Rough figures, taken from calculations and perturbed at random

[approximate HSE06] HfZrO4 (space group Pc), single Al atom replacing Hf and N substituting for O on neighbouring sites, an ordered alloy: pair binding energy at total charge -2 = 0.08 eV
[approximate HSE06] diamond cubic Si (space group Fd-3m), Sn_Si-Sn_Si pair: equilibrium binding energy at the valence band's top = 0.03 eV
[approximate HSE06] 4H-SiC (space group P63mc), substitutional Ti on the Si site in the first coordination shell of F occupying one C site: binding energy associated with F_C(+1) + Ti_Si(0) → F_C–Ti_Si(+1) = 0.89 eV
[approximate HSE06] zinc-blende GaAs, In on Ga's site next to Si on Ga's site: binding energy (positive if they attract) (Fermi level at the conduction band's bottom) = -0.09 eV
[approximate HSE06] wurtzite AlN (space group P63mc), Zr substituting for Al as a nearest neighbour of the Ti-on-Al substitution: neutral-state association energy = 0.85 eV
[approximate HSE06] monoclinic HfO2, Lu-on-Hf substitution as a nearest neighbour of F on the O sublattice: binding energy for all-neutral constituents = 5.24 eV
[approximate HSE06] monoclinic Ga2O3, substitutional N on the O site with one C atom in place of a host O atom as its nearest neighbour: binding energy (positive if they attract) (C_O(0) + N_O(-1) → C_O–N_O(-1)) = 1.62 eV
[approximate HSE06] wurtzite GaN, first-neighbour pair formed by the Li interstitial and Mg at a site normally held by Ga: binding energy of the neutral pair = 3.21 eV